# Properties predicted by machine learning for possibly hypothetical materials (not first-principles results)

Hf0.37Al0.35W0.28O1.33N0.52 glass
functional: ML-r²SCAN+rVV10
remark: a learned potential made the glass
E_form: -2.55 eV per atom

YBa2 (10-11) in P63/mmc, no. 194
functional: ML-r2SCAN
work function: 2.46 eV